These calculated values have been blurred a little, so none is exact

crystal  space group  case  functional  remark  result
tungstenite (WS2)  P63/mmc  nearest-neighbor pair of Ta at a W site and N on the S site  approximate HSE06  -  equilibrium binding energy at the conduction band's bottom -0.37 eV
α-Al2O3  -  single Ca atom replacing Al with substitutional Cl on the O site as its nearest neighbour  approximate HSE06  -  charge-conserving binding energy for Ca_Al(+1) + Cl_O(+1) → Ca_Al–Cl_O(+2) 0.16 eV
wurtzite AlN  -  Ge_Al-Mg_Al complex  approximate HSE06  -  binding energy of the pair in charge state +1 -0.31 eV
zinc-blende GaP  -  Mg on Ga's site next to a vacancy of P  approximate HSE06  v_P can rearrange into a lower defect  binding energy for Mg_Ga(-1) + v_P(+1) → Mg_Ga–v_P(0) 0.65 eV
hafnon, HfSiO4  -  complex of an interstitial H atom and one H atom in an interstitial position at nearest-neighbour separation  approximate HSE06  -  association energy for H_i(-1) + H_i(+1) → H_i–H_i(0) 1.29 eV
monoclinic Ga2O3  -  Ge_Ga-Hf_Ga complex  approximate HSE06  -  binding energy for all-neutral constituents -0.52 eV
diamond-cubic Ge  Fd-3m  substitutional Sn on the Ge sublattice beside P at a Ge site  approximate HSE06  -  binding energy of the neutral pair 0.1 eV
rutile SnO2  -  single Sn vacancy next to the Ta-on-Sn substitution  approximate HSE06  Ta_Sn–v_Sn can rearrange into a lower defect; v_Sn(-4) may not be converged; v_Sn can rearrange into a lower defect  complex binding energy, Ta_Sn(+1) + v_Sn(-4) → Ta_Sn–v_Sn(-3) 3.28 eV
diamond cubic Si  Fd-3m  In_Si substitution beside an In atom occupying a Si site  approximate HSE06  -  binding energy of the 0 complex 1.01 eV
sphalerite ZnSe  -  Cl on Se's site next to a vacancy of Zn  approximate HSE06  -  binding energy (positive if they attract) (between neutral defects) 3.07 eV
zinc-blende SiGe  F-43m  substitutional Sb on the Si site and Sn at a site normally held by Ge on neighbouring sites, an ordered alloy  approximate HSE06  Sn_Ge(0) can rearrange into a lower defect  binding energy (positive if they attract) (Fermi level at the valence band's top) 0.28 eV
wurtzite ZnO  -  In substituting for Zn adjacent to substitutional Sn on the Zn site  approximate HSE06  -  stabilization energy of the pair in In_Zn(+1) + Sn_Zn(+1) + e⁻ → In_Zn–Sn_Zn(+1) -0.01 eV
monoclinic HfO2  P21/c  Y-on-Hf substitution in the first coordination shell of a single Ba atom replacing Hf  approximate HSE06  the host may rearrange around Ba_Hf–Y_Hf(+2); the host may rearrange around Ba_Hf(+1); a lower state of Ba_Hf(+1) may be missing; the host may rearrange around Y_Hf(+1)  binding energy (positive if they attract) (Ba_Hf(+1) + Y_Hf(+1) → Ba_Hf–Y_Hf(+2)) 0.62 eV
monoclinic ZrO2  -  H atom at an interstitial site beside a H atom at an interstitial site  approximate HSE06  -  charge-neutral pair binding energy 2.69 eV
tetragonal SrTiO3  -  Nb on Ti's site next to a vacancy of Sr  approximate HSE06  sensitive to the host's soft mode; the perfect host can distort, which the reference lacks; the host may rearrange around v_Sr(0)  charge-neutral pair binding energy 2.78 eV
4H-SiC  -  complex of P on the Si site and an O atom at an interstitial site  approximate HSE06  -  pair binding energy for a Fermi level at the valence band's top 0.03 eV
zinc-blende InP  -  nearest-neighbor pair of substitutional Si on the In sublattice and a N atom occupying a P site  approximate HSE06  -  binding energy (positive if they attract) (between neutral defects) -0.36 eV
diamond (C)  -  vacancy of C next to a vacancy of C  approximate HSE06  -  pair binding energy at total charge +2 3.42 eV
α-quartz SiO2  -  complex of Sn substituting for Si and interstitial Li  approximate HSE06  -  binding energy (positive if they attract) (Fermi level at mid-gap) -0.01 eV
InGaZnO4  P2/m  nearest-neighbor pair of tin replacing a gallium atom and fluorine on the oxygen site, an ordered alloy  approximate HSE06  -  binding energy (positive if they attract) (between neutral defects) -0.48 eV
beta-Si3N4  P63/m  Si_N substitution paired with Ti substituting for Si  approximate HSE06  -  complex binding energy, Si_N(+1) + Ti_Si(-1) → Si_N–Ti_Si(0) 1.84 eV
bulk hexagonal BN  -  C_B-Si_B pair  approximate HSE06  -  energy gain upon C_B(0) + Si_B(-1) → C_B–Si_B(-1) 0.48 eV
bixbyite In2O3  -  complex of a Sn_In substitution and a fluorine interstitial  approximate HSE06  F_i can rearrange into a lower defect  pair binding energy for a Fermi level at mid-gap 0.34 eV
litharge-type SnO  -  F_O substitutional defect and the Sn vacancy side by side  approximate HSE06  -  binding energy at E_F = the conduction band's bottom 1.2 eV